Surrogate-model predictions

{"compound": "MgO", "system": "-2 state of Sr_Mg–V_Mg pair, rock-salt", "method": "surrogate HSE06", "migration barrier [eV]": 2.43}
{"compound": "ZnSe", "space_group": "F-43m", "system": "migration of interstitial Mn, zinc-blende, charge +2", "method": "ML-r2SCAN", "migration barrier [eV]": 0.61}
{"compound": "TiO2", "space_group": "I41/amd", "system": "substitutional P on the O sublattice diffusing with a O vacancy carrying total charge +1, anatase", "method": "ML-r2SCAN", "hopping barrier for long-range diffusion [eV]": 2.08}
{"compound": "ZrO2", "space_group": "P42/nmc", "system": "-1 state of interstitially diffusing B, tetragonal", "method": "ML-r2SCAN", "diffusion barrier [eV]": 1.49}
{"compound": "Al2O3", "space_group": "R-3c", "system": "W migration by the vacancy mechanism, corundum, on Al's site, paired with a vacancy of Al, charge -2", "method": "ML-predicted r2SCAN", "long-range migration barrier [eV]": 2.9}
{"compound": "In2O3", "space_group": "Ia-3", "system": "tellurium migration by the interstitial mechanism, bixbyite, charge +4", "method": "ML-estimated r2SCAN", "migration barrier [eV]": 1.79}
{"compound": "Y2O3", "system": "S(i) in the -2 charge state, bixbyite", "method": "estimated r2SCAN", "migration barrier [eV]": 1.63}
{"compound": "SiC", "space_group": "F-43m", "system": "Ru migration by the interstitial mechanism, 3C, charge +1", "method": "surrogate r2SCAN", "migration barrier [eV]": 2.17}
{"compound": "fluorite CaF2", "system": "interstitial Cr atoms [+1]", "method": "ML-predicted r2SCAN", "rate-limiting migration barrier [eV]": 1.49}
{"compound": "GaAs", "space_group": "F-43m", "system": "As-site Br with an adjacent As vacancy in charge state +1, zinc-blende", "method": "ML-estimated HSE06", "rate-limiting migration barrier [eV]": 2.68}
{"compound": "ZrSiO4", "space_group": "I41/amd", "system": "migration of interstitial C, zircon-type, charge -2", "method": "surrogate r2SCAN", "migration barrier [eV]": 1.26}
{"compound": "LaAlO3", "space_group": "R-3c", "system": "Co on interstitial sites with charge +3, rhombohedral", "method": "ML-estimated HSE06", "migration energy [eV]": 2.91}
{"compound": "GaSb", "space_group": "F-43m", "system": "Ta migration by the vacancy mechanism, zinc-blende, on Ga's site, paired with a vacancy of Ga, charge +2", "method": "estimated r2SCAN", "energy barrier for diffusion (excluding formation) [eV]": 1.91}
{"compound": "SiGe", "space_group": "F-43m", "system": "interstitial Ru atom carrying total charge +2, ordered zinc-blende", "method": "estimated r2SCAN", "migration barrier [eV]": 1.27}
{"compound": "LiTaO3", "space_group": "R3c", "system": "+3 state of interstitial Mn atoms, rhombohedral", "method": "ML-r2SCAN", "migration enthalpy [eV]": 1.84}
{"compound": "TaC", "system": "vacancy-mediated Mn_C (V_C partner), rock-salt", "method": "ML-predicted r2SCAN", "diffusion barrier [eV]": 4.04}